According to ML-r2SCAN+U, LiCo3OF13 (P2/m) has a hole eff. mass of 12.4 m_e.